Estimated by a model fitted to DFT

Pm3̄m SrTiO₃(100) with a Fm3̄m CoSi₂(110) overlayer | ML-estimated r2SCAN+rVV10 (remark: this method failed a lab check: work of separation) | work of separation: 1.19 J/m²
Pm3̄m Fe₄N(100) with a Pnma Cr₃C₂(001) overlayer | ML-estimated r2SCAN+rVV10 | work of separation: 5.65 J/m²